Estimates from a network trained on simulations for real and hypothetical materials

We ran ML-r2SCAN+rVV10 on amorphous Zr41Hf30Al29 oxide (remark: a learned potential made the glass) and found that its Young's modulus is 146 GPa.
When S incorporated on the As sublattice (S(As)) in Al11O15As [P1] is calculated with ML-HSE06 (remark: further charges may be stable), the (+1/0) charge transition level above the VBM is 3.9 eV.
We ran ML-r2SCAN+rVV10 on ordered In0.2Al0.8As [Imm2] (T/K = 300) and found that its phonon thermal conductivity of the isotopically pure crystal is 27 W m⁻¹ K⁻¹.
We ran ML-r²SCAN on amorphous K40Co36N24 (remark: a learned potential made the glass) and found that its density ρ is 3.8 g cm⁻³.
When the (010) Sc4MgB6 surface [Cmmm] is calculated with ML-r²SCAN, the surface energy σ is 1.0 J/m².
When In9Sn2BiTe3 [R3] is calculated with ML-r²SCAN, the electrical resistivity at 300 K is 79 uOhm cm.
When the (110) La5RuGe2 surface [Pbam] is calculated with ML-r²SCAN, the surface energy σ is 0.8 J/m².
When P21/c HfO2(10-1) on P3121 Te(10-10) is calculated with ML-r2SCAN+rVV10 with HSE06 band edges, the valence-band offset (HfO2 minus Te) is -2.7 eV.